Approximate values from a learned model for possibly hypothetical materials (not first-principles results).

When substitutional tantalum on the silicon site in hexagonal Si$_3$N$_4$ (#176) is calculated with ML-PBE0 (remark: further charges may be stable), the (0/1-) level relative to the valence band maximum is 4.9 eV. We ran an ML model of a dielectric-dependent hybrid with spin–orbit coupling on PbSnO$_3$/KTaO$_3$ (substrate: KNbO$_3$(001)) (remark: this method failed a lab check) and found that its ΔE$_c$ (KTaO$_3$ relative to PbSnO$_3$) is 0.0 eV. We ran ML-r²SCAN on hexagonal Ag$_2$RhSr$_8$ (#191) and found that its K$_0$ is 18 GPa. When cubic Li$_2$GeF$_6$ (#225) is calculated with ML-r²SCAN, the static dielectric constant κ is 7. We ran ML-r²SCAN on orthorhombic CrAl$_3$Ti$_{20}$N$_8$O$_8$ (#63) and found that its K$_0$ is 217 GPa. When orthorhombic MnMgNa$_2$F$_6$ (#33) is calculated with ML-r2SCAN+U and HSE06, the static dielectric constant κ is 8. We ran ML-r2SCAN+rVV10 on α-In$_2$Se$_3$ monolayer (tetrahedral In down) supported on Pb(111) and found that its work per unit area to rigidly separate the interface is 0.3 J/m². When glassy (HfO$_2$)$_{0.729}$(Al$_2$O$_3$)$_{0.176}$(SiO$_2$)$_{0.094}$ is calculated with ML-r2SCAN+rVV10 (remark: a learned potential made the glass), the mass density is 7.4 g/cm3.